Estimates from a network trained on simulations for materials that may not exist (not calculations):

With ML-HSE06, we obtain for the BeAl₂S₄ (111) surface (space group Fd-3m, no. 227) (from the bulk band edges) an ionization energy of 7.17 eV.
Calculations on the Mg₄Bi₂Te₃O₁₅ (110) surface (space group Pma2, no. 28) (from the bulk band edges) with ML-r2SCAN+rVV10 yield an ionization energy of 6.43 eV.
With ML-HSE06, we obtain for the (11-20) surface of KSn2SbSe6 (space group P-31m) (from the bulk band edges) an ionization energy of 5.81 eV.
Calculations on the VS₂F₂ (001) surface (space group P-1, no. 2) (from the bulk band edges) with ML-HSE06 yield an ionization energy of 6.41 eV.
With ML-HSE06, we obtain for the (100) surface of Ca3AlSb3 (space group Pnma) (from the bulk band edges) an ionization energy of 3.68 eV.
Calculations on the CaPbTi₂O₆ (010) surface (space group Pmc2₁, no. 26) (from the bulk band edges) with ML-r²SCAN yield an ionization energy of 5.90 eV.
With ML-r²SCAN, we obtain for the SrDy₂PdO₅ (100) surface (space group P4/mbm, no. 127) (from the bulk band edges) (remark: 4f levels left out) an ionization energy of 3.35 eV.
Calculations on the (112) surface of CeO(SeO4) (space group C2/c) (from the bulk band edges) with ML-HSE06 yield an ionization energy of 9.11 eV.
Calculations on the BiSnAuS₄ (001) surface (space group P2₁, no. 4) (from the bulk band edges) with ML-r2SCAN+rVV10 yield an ionization energy of 5.95 eV.
Calculations on the (10-11) surface of RbScS2 (space group R-3m) (from the bulk band edges) with ML-HSE06 yield an ionization energy of 4.52 eV.
With ML-r²SCAN, we obtain for the Y₃ScTe₆ (011) surface (space group Fddd, no. 70) (from the bulk band edges) an ionization energy of 5.29 eV.
Calculations on the ScGaMoO₆ (110) surface (space group P4₂nm, no. 102) (from the bulk band edges) with ML-HSE06 yield an ionization energy of 8.25 eV.